ML-r2SCAN+rVV10 gives amorphous Si20.9B13.7Pb1.4O63.9 (remark: a learned potential made the glass) a mean coordination of the cations of 3.62.
ML-r2SCAN meta-GGA gives tetragonal Ti4Co5Ga (P4/mmm) a magnetisation of 0.361 T.
ML-r2SCAN meta-GGA gives orthorhombic RhPd2PtMg2 (Pmc2_1) an interband ε2 (3 eV) of 11.0.
ML-r2SCAN meta-GGA predicts that hexagonal ordered LaIn0.5Al2Ga1.5 (P6_3/mmc) has a resistivity times mean free path along best axis of 16.7 ×10⁻¹⁶ Ω m².